## amorphous GaSbSe (atomic ratio Ga:Sb:Se = 67:12:21)
ML-HSE06 results
remark: a learned potential made the glass
estimated band gap E<sub>g</sub> excluding band-tail states: 1.73 eV

## amorphous Te–Ca–Sc–O–N (30.6 at.% Te, 3.8 at.% Ca, 3.4 at.% Sc, 46.7 at.% O and 15.6 at.% N)
ML-r2SCAN results
remark: a learned potential made the glass
estimated electronic band gap taking tail states into account: 2.00 eV

## amorphous Si–Sc–O–N (30.9 at.% Si, 7.7 at.% Sc, 37.4 at.% O and 23.9 at.% N)
ML-r2SCAN results
remark: a learned potential made the glass
estimated electronic band gap taking tail states into account: 3.11 eV

## amorphous Al39Ti35Si26 oxide
ML-r2SCAN results
remark: a learned potential made the glass
estimated electronic band gap taking tail states into account: 3.04 eV